Machine-learning estimates, not calculations

With ML-predicted r²SCAN+rVV10, we obtain for a tetragonal Mo2N (001)/hexagonal WC (11-20) stack a W_sep of 4 J m-2. Calculations on Ag (111) on Al-terminated AlB2 (0001) with ML-predicted r²SCAN+rVV10 (remark: this method has passed no lab check, and failed one on pairs that react) yield a W_sep of 2.2 J m-2. Calculations on a monoclinic NbSb2 (10-1)/cubic Nb3Sn (100) stack with ML-predicted r²SCAN+rVV10 yield a W_sep of 2.4 J m-2. Calculations on an orthorhombic BeSiN2 (100)/rhombohedral Ba3P2O8 (0001) stack with ML-predicted r²SCAN+rVV10 yield a W_sep of 1.5 J m-2. Calculations on a cubic AlSb (111)B/rhombohedral NiTiO3 (0001) stack with ML-predicted r²SCAN+rVV10 yield a W_sep of 1.8 J m-2. With ML-predicted r²SCAN+rVV10, we obtain for Fm-3m ScS(100) on I41/amd In2S3(001) (remark: this method failed a lab check: work of separation) a W_sep of 1.3 J m-2. With ML-predicted r²SCAN+rVV10, we obtain for CuPd(110) on MoSi2(101) (molybdenum disilicide structure) (remark: this method has passed no lab check, and failed one on pairs that react) a W_sep of 3.9 J m-2. Calculations on Cmcm NbB(010) on Pm-3m HoMg(100) with ML-predicted r²SCAN+rVV10 yield a W_sep of 3.2 J m-2. With ML-predicted r²SCAN+rVV10, we obtain for an orthorhombic CoAsS (010)/tetragonal Cu2CdSnS4 (001) stack a W_sep of 0.7 J m-2. Calculations on a monoclinic BiVO4 (11-1)/hexagonal BN (0001) stack with ML-predicted r²SCAN+rVV10 yield a W_sep of 0.4 J m-2. Calculations on P63/mmc C(0001) on P-3m1 SrMg2Sb2(0001) with ML-predicted r²SCAN+rVV10 (remark: this method failed a lab check: work of separation) yield a W_sep of 0.3 J m-2. Calculations on P21/m MoTe2(001) on R-3m SrNiF6(10-10) with ML-predicted r²SCAN+rVV10 (remark: this method failed a lab check: work of separation) yield a W_sep of 0.5 J m-2.